Values estimated by a neural network for possibly hypothetical materials (not first-principles results).

[ML-r2SCAN+U and HSE06] As1 F1 O4 V1 in P2/c, #13: static dielectric constant κ = 12
[ML-DFT-HSE06] Br1 H17 O2 Se1 Si18 in P-1, #2: estimated Eg = 2.9 eV
[ML-r2SCAN+rVV10] Ti3Ge(110) (I-4) on CdSe(11-20) (P63mc) (remark: this method failed a lab check): W_sep = 1.7 J m⁻²
[ML-r2SCAN+rVV10] amorphous Si96Mg4 oxynitride with 5% N (remark: a learned potential made the glass): volumetric mass density = 2.3 g cm⁻³
[ML-r2SCAN+rVV10 with HSE06 band edges] Al(111) on Hf-ended SrHfO3(101) (orthorhombic perovskite structure): n-SBH = 1.9 eV
[ML-r2SCAN+rVV10] Al1 Be3 Cu1 Hg3 Te8 in Cm, #8 (remark: without LO-TO splitting): maximum zone-center phonon frequency (no LO-TO splitting) = 480 cm-1
[ML-r2SCAN with HSE06 band edges] Ag2CdGeSe2S2 in Fmm2, Eu on Ag's site (remark: further charges may be stable): (+/0) defect level above the top of the valence band = 1.1 eV
[ML-r2SCAN+rVV10] C6H4Ag2N8 in Pna21, (110) surface: surface formation energy = 0.3 J m⁻²
[ML-RPBE] (110) C2 Re1 Ta1 surface in P4/mmm, #123: H adsorption energy (RPBE) = -0.1 eV
[ML-r2SCAN+rVV10 with HSE06 band edges] film of AlGaAs2(100) (P-4m2) [zincblende (110)] on GaN(110) (F-43m): valence band discontinuity ΔEv (positive if higher in AlGaAs2) = 1.6 eV
[ML-DFT-HSE06] AgS3O9 in C2221: estimated Eg = 1.5 eV
[ML-DFT-HSE06] Si6H6Br2O3 in Pm: estimated Eg = 3.9 eV